According to ML-r2SCAN+rVV10, a neutral Li vacancy defect (VLi) in LiBeGaSe3 [Cm] (in the lithium-rich limit) has a formation energy E_f of 3.0 eV. At the ML-r2SCAN level, a neutral Ge vacancy defect (VGe) in GdPtGe [P-6m2] (in the germanium-rich limit) shows a formation energy E_f of 2.5 eV. At the ML-r2SCAN+rVV10 level, a neutral Rb vacancy defect (VRb) in RbAg2SbS4 [I-42m] (in the rubidium-rich limit) shows a formation energy E_f of 3.3 eV. According to ML-r2SCAN+U, a neutral O vacancy defect (VO) in S3Co10O17 [R-3m] (in the oxygen-rich limit) has a formation energy E_f of 3.1 eV.